Approximate values from a learned model for known or invented materials (not first-principles results):

ML-r²SCANh predicts that barium yttrium titanium oxide (BaY2TiO6) (space group P2_1) has a high-frequency relative permittivity of 4.13.
ML-DFT-r2SCAN gives glassy Fe75Si4B21 (remark: a learned potential made the glass) a per-atom formation energy of 0.00 eV/atom.
ML-r²SCAN+rVV10 predicts that the (110) surface of NaZnPSe4 (space group I-4) has a surface energy per unit area of 0.37 J/m².
ML-r²SCAN+rVV10 gives Fe (110) deposited on orthorhombic perovskite-type LaScO3 (010) (remark: this method failed a lab check) an interfacial cleavage energy of 1.77 J/m².
ML-r²SCAN+rVV10 predicts that In4CuSb4P (space group P-43m) has an average linear thermal expansion coefficient at 300 K of 6.5 10⁻⁶/K.
ML-r²SCAN with HSE06 band edges predicts that Sc3RuC4/InAlAs2 (110) (remark: this method failed a lab check) has a φBn of 0.30 eV.
ML-r²SCAN+rVV10 gives B9Te44Se47 glass (remark: a learned potential made the glass) a per-atom formation energy of 0.01 eV/atom.
ML-DFT-r2SCAN predicts that potassium neodymium palladium oxide (KNdPdO3) (space group C2/m) has an enthalpy of formation of -2.16 eV/atom.
ML-DFT-r2SCAN gives plutonium beryllium technetium boride (Pu5Be8Tc5B12) (space group I4_1/amd) a predicted Eg of 0.00 eV.
ML-DFT-HSE06 gives the (110) facet of yttrium tungsten nitride (YWN3) (space group C2/c) (from the bulk band edges) a valence band maximum below the vacuum level of 6.33 eV.
ML-r²SCAN+U and PBEsol+U gives Er2MnCuO5 (space group P63cm) a static relative permittivity of 15.0.
an ML model of the study of adsorption in HSE06+D4 (starting from r²SCAN+rVV10's structures) gives the (111) surface of MgPdSn (space group F-43m) an adsorption energy of hydrogen from HSE06 with the D4 dispersion correction of -0.24 eV.